Surrogate-model predictions

Calculations on P63/mmc Zr (10-10) deposited on P63/mmc CuS (0001) with estimated r²SCAN+rVV10 yield a work of separation of 4.11 J/m².